However they are worded, all statements below give machine-learned estimates of the named method's results, not calculations or measurements. Some random noise has been added.

In the case of the CSiV complex in α-Ge (remark: all defects neutral), the total cluster binding energy from ML-predicted HSE06 hybrid DFT is -0.3 eV.
We consider Al on Ge's site next to Pd on Ge's site in diamond-cubic Ge (Fd-3m), for which the ML-predicted HSE06 hybrid DFT binding energy of the complex for neutral defects (positive if bound) is 0.5 eV.
Method: ML-predicted HSE06 hybrid DFT; property: attachment energy (one extra neutral interstitial joining a neutral cluster, positive if bound); structure: an extra W atom between lattice sites bound to a dopant-vacancy complex of composition ZnV in silicon; value: 2.68 eV.
Evaluating the binding energy (positive if they attract) (between neutral defects) for a substitutional vanadium impurity paired with a Zr interstitial in Ge with ML-predicted HSE06 hybrid DFT gives 1.9 eV.
Checked the ML-predicted r2SCAN meta-GGA dopant segregation energy (positive if the dopant prefers the semiconductor interior to every interface site) for WSi2 on SiGe (110) with one Sc atom in an interstitial position at the interface (remark: an idealized interface) and got about -2.3 eV.
Q: What is the ML-predicted r2SCAN+rVV10 work of separation (relaxed separated slabs minus the joined interface, per unit area, with the impurity on its preferred side) for a film of W (110) on Ta2B (101) with 10.3 atoms/nm² of H at the interface (remark: this method has passed no lab check, and failed one on pairs that react)? A: 3.70 J/m^2.
For the pairing energy (positive means attraction) for neutral defects of a Pd dopant on a Ga site complexed with interstitial Ti in cubic gallium(III) arsenide, ML-predicted HSE06 hybrid DFT yields 2.2 eV.
For interstitial oxygen next to sodium substituting for gallium in GaSb (gallium(III) antimonide), we find the ML-predicted HSE06 hybrid DFT Eb (positive if bound) for neutral defects to be 1.1 eV.
With ML-predicted r2SCAN+rVV10, the relaxed adhesion energy (work per area to split the interface, minimized over which surface keeps the impurity) for the Cu (001)/Mo2C (111) interface with 10.2 atoms/nm² of Cl (remark: this method has passed no lab check, and failed one on pairs that react) is 1.1 J/m^2.
When a Bi_{S}-N_{S} pair in zinc-blende ZnS (F4̄3m) is treated with ML-predicted HSE06 hybrid DFT, the binding energy (positive if they attract) (between neutral defects) is about 0.9 eV.
The value we adopt for the ML-predicted r2SCAN+rVV10 relaxed work of separation (impurity left on the energetically preferred surface) of the Ag (111)/Pd2Si (11-21) boundary decorated with 7.5 atoms of N per square nanometre (remark: this method has passed no lab check, and failed one on pairs that react) is about 1.25 J/m^2.
